# Predictions of a model fitted to DFT for known or invented materials (not simulated directly)

| Compound | Symmetry | Case | Method | Remark | Result |
|---|---|---|---|---|---|
| Mg3Te2Se | Cc | Al_{Mg} center | ML-r2SCAN+rVV10 with HSE06 band edges | further charges may be stable | transition level above valence band (+1/0) 2.88 eV |
| BaRaCdS3 | P4bm | - | ML-r²SCAN | - | mean lattice thermal conductivity with one isotope of each element at 300 K by the Boltzmann equation in r2SCAN 1.31 W/(m K) |
| Mg(0001)/MoSe2 monolayer junction | - | - | ML-r2SCAN+rVV10 | - | unrelaxed work of separation 0.50 J/m² |
| Ni37Os2O40 | P-1 | - | ML-r2SCAN+U | - | bulk modulus 206 GPa |